Q: What does ML-r²SCAN give for the (100) surface of Y5ScIn6 [Immm]?
A: The specific surface energy is 1.0 J/m².

Q: What does ML-r²SCAN give for the (112) surface of Ta4Mo3Os [Pmmm]?
A: The specific surface energy is 3.1 J/m².

Q: What does ML-r²SCAN give for Ni2ZnGe [P2_1]?
A: The B0 is 165 GPa.

Task: estimate the ML-r2SCAN+rVV10 result for a fcc Cu(111)/chalcopyrite AgAlTe2(101) junction (remark: this method failed a lab check).
Answer: W_sep 1.3 J/m²

Task: estimate the ML-r2SCAN+rVV10 result for amorphous Hf0.62Lu0.38O1.58N0.16 (remark: a learned potential made the glass).
Answer: E_form -3.6 eV/atom

Q: What does an ML model of a dielectric-dependent hybrid + spin-orbit coupling give for the KNbO3/Sr0.5Ca0.5HfO3 interface (substrate: SrZr0.75Sn0.25O3(001)) (remark: this method failed a lab check)?
A: The valence band step from Sr0.5Ca0.5HfO3 to KNbO3 is 0.7 eV.

Q: What does ML-r²SCAN give for the CdInO2 (010) surface [P1]?
A: The specific surface energy is 0.7 J/m².

Task: estimate the ML-r²SCAN result for SrMgSi4O10 [P4/ncc].
Answer: electronic part of the relative permittivity at the r²SCAN level 2.5

Task: estimate the ML-r²SCAN result for Y3Cu2ScTe6 [P31m].
Answer: E_f -1.2 eV/atom

Task: estimate the ML model of a dielectric-dependent hybrid + spin-orbit coupling result for the β-Al0.75In0.5Ga0.75O3/β-AlIn0.25Ga0.75O3 interface (substrate: β-AlIn0.5Ga0.5O3(010)) (remark: this method failed a lab check).
Answer: conduction band step from β-Al0.75In0.5Ga0.75O3 to β-AlIn0.25Ga0.75O3 0.6 eV

Q: What does ML-r2SCAN+rVV10 give for Ca3SnTe4 [Pm-3m] (remark: without LO-TO splitting)?
A: The highest Γ-point phonon frequency is 172 cm-1.

Task: estimate the ML-HSE06 result for CsNaTiO3 [C2/c].
Answer: electronic dielectric constant 3.2